These calculated values have been blurred a little, so none is exact.

The table lists the approximate HSE06 hybrid DFT binding energy (positive if they attract) (between neutral defects) for a pair made of H at an interstitial site and substitutional Zr on the Al site (H_i–Zr_Al) in aluminium nitride as about 3.5 eV.
Using approximate HSE06 hybrid DFT, we find that the binding energy (positive if they attract) (between neutral defects) for a pair made of substitutional Sc on the Si site and C on the Si site (Sc_Si–C_Si) in 4H-carborundum is 1.2 eV.
What does approximate HSE06 hybrid DFT give for the binding energy (positive if they attract) (between neutral defects) of a pair made of substitutional C on the As site and substitutional Be on the Al site (C_As–Be_Al) in aluminium arsenide (remark: Be_Al–C_As(0) may not be converged)? -0.09 eV.
Based on approximate HSE06 hybrid DFT, the binding energy (positive if they attract) (between neutral defects) for Ga on Sn's site next to Ta on Sn's site in rutile SnO2 (P42/mnm) is estimated at 2.9 eV.
The short answer is that the approximate HSE06 hybrid DFT binding energy (positive if they attract) (between neutral defects) for a pair made of a native Si interstitial and a substitutional Ga atom (Si_i–Ga_Si) in elemental silicon (remark: Ga_Si–Si_i(+1) has rearranged away from the named sites) is 1.4 eV.
Approximate HSE06 hybrid DFT puts the binding energy (positive if they attract) (between neutral defects) for a pair made of substitutional O on the N site and substitutional Ge on the Al site (O_N–Ge_Al) in aluminium nitride at about 3.92 eV.
This section concerns a pair made of substitutional F on the O site and substitutional F on the O site (F_O–F_O) in rutile stannic oxide (P4_2/mnm), whose binding energy (positive if they attract) (between neutral defects) in approximate HSE06 hybrid DFT is 0.2 eV.
The value we adopt for the approximate HSE06 hybrid DFT binding energy (positive if they attract) (between neutral defects) of a pair made of a vacant O site and substitutional Al on the Zr site (Vac_O–Al_Zr) in hafnium zirconate (Pc, an ordered alloy) is 4.20 eV.
For a pair made of a vacant P site and substitutional Si on the In site (Vac_P–Si_In) in indium(III) phosphide, we find the approximate HSE06 hybrid DFT binding energy (positive if they attract) (between neutral defects) to be 0.60 eV.
Our approximate HSE06 hybrid DFT estimate of the binding energy (positive if they attract) (between neutral defects) for a pair made of substitutional N on the Te site and substitutional Al on the Zn site (N_Te–Al_Zn) in zinc telluride is about 3.0 eV.
The approximate HSE06 hybrid DFT result for the binding energy (positive if they attract) (between neutral defects) of a pair made of H at an interstitial site and substitutional Cd on the Ga site (H_i–Cd_Ga) in gallium(III) nitride is 4.02 eV.
Checked the approximate HSE06 hybrid DFT binding energy (positive if they attract) (between neutral defects) for a pair made of substitutional La on the Zr site and substitutional Ga on the Hf site (La_Zr–Ga_Hf) in hafnium zirconate (Pc, an ordered alloy) (remark: the host may rearrange around Ga_Hf–La_Zr(0)) and got 1.64 eV.
The approximate HSE06 hybrid DFT prediction for the binding energy (positive if they attract) (between neutral defects) of a pair made of substitutional Ti on the Al site and substitutional Ga on the Al site (Ti_Al–Ga_Al) in alpha-aluminium oxide (R-3c) is about 0.2 eV.
